Estimates, from a fitted model

# ML-estimated Poisson's ratio; ML-estimated melting temperature [kelvins]; ML-estimated heat of formation [eV/atom]
TiFeAs | 0.28, 1714, -0.73
LiNa3Ir2O6 | 0.30, 1250, -1.5
Al0.768Sn0.032Co6.32W0.88 | 0.29, 1541, -0.10
Mo6Sb31 | 0.26, 991, -0.02
Dy2BaAl2O9Te | 0.29, 1770, -3.1
TbZr3Ti3Cd2Co3 | 0.31, 1348, -0.26
Zr2Al0.7Bi0.3C | 0.22, 2271, -0.8
Ni2KBaP2 | 0.28, 1288, -0.74
SrO0.98S0.02 | 0.23, 2701, -3.1
Se0.1S0.9 | 0.28, 373, -0.02
MgK4SeO6 | 0.28, 1119, -1.9
Al0.8Co6.32Tc0.0352W0.8448 | 0.29, 1545, -0.09
monoclinic Bi1.2Gd0.8O3 (space group C2/m) | 0.28, 1591, -2.3
Ti2AlC0.8N0.2 | 0.19, 2227, -0.8
Zr3SiC2 | 0.21, 2744, -1.0
Gd2TmAsO7 | 0.30, 2003, -3.3
Ce2La2O7 | 0.31, 2535, -3.8
CdSnN2 | 0.32, 1454, 0.06
Ni4Sb2.62Sn9.38 | 0.30, 905, -0.21
La2SbCo9 | 0.34, 1444, -0.21
Lu0.1Ho0.9 | 0.24, 1643, -0.10
Sr2.95Y0.05Sb2 | 0.26, 1718, -1.1
Be0.13Zn0.87O (space group P63mc) | 0.34, 1968, -2.0
CuC6 | 0.28, 1338, 0.33